ML-r2SCAN+rVV10 predicts that I-42d AgInTe2(001) on R-3m AgScO2(01-12) has an interfacial dipole energy of 0.99 eV.

ML-r2SCAN+rVV10 predicts that P63/mcm Zr5Al3C(10-10) on Immm Li2PdO2(001) has an interfacial dipole energy of 1.91 eV.

ML-r2SCAN+rVV10 predicts that a Mo5Ge3(110)/MgO(100) stack has an interfacial dipole energy of 1.86 eV.

ML-r2SCAN+rVV10 gives Pbcm PbO(100) on Fd-3m Si(100) an interfacial dipole energy of -1.03 eV.

ML-r2SCAN+rVV10 predicts that a Ru7B3(0001)/Ba2NF(10-14) stack has an interfacial dipole energy of 3.26 eV.

ML-r2SCAN+rVV10 predicts that R3c BiFeO3(11-20) on F-43m InP(111)A, fit 2 has an interfacial dipole energy of 0.20 eV.

ML-r2SCAN+rVV10 predicts that a BaAgP(0001)/TlInSe2(100) stack has an interfacial dipole energy of -2.80 eV.

ML-r2SCAN+rVV10 gives a Sr2NBr(10-14)/Zn3P2(100) stack an interfacial dipole energy of -2.32 eV.

ML-r2SCAN+rVV10 predicts that a RuAl(110)/hexagonal GaN(11-20) stack has an interfacial dipole energy of 0.20 eV.

ML-r2SCAN+rVV10 predicts that a SrGa2Te4(010)/PbZrO3(001) stack has an interfacial dipole energy of -0.21 eV.

ML-r2SCAN+rVV10 gives P4mm PbTiO3(100) on I4/mmm Sr4Sb2O(001) an interfacial dipole energy of -0.01 eV.

ML-r2SCAN+rVV10 predicts that an Ag(100)/hexagonal MoTe2(0001) stack has an interfacial dipole energy of 0.13 eV.

ML-r2SCAN+rVV10 predicts that Pm-3m PrCd(110) on Fm-3m ZrO2(111) has an interfacial dipole energy of -0.02 eV.

ML-r2SCAN+rVV10 predicts that a triclinic HfZrO4(001) [baddeleyite (001)]/CuGaSe2(110) stack, lattice match 2 has an interfacial dipole energy of -0.32 eV.

ML-r2SCAN+rVV10 gives R-3c LaAlO3(10-14) on I-42d CuAlS2(110) an interfacial dipole energy of -1.76 eV.

ML-r2SCAN+rVV10 predicts that I-42d CuInSe2(110) on P21/c HfO2(111) has an interfacial dipole energy of 0.41 eV.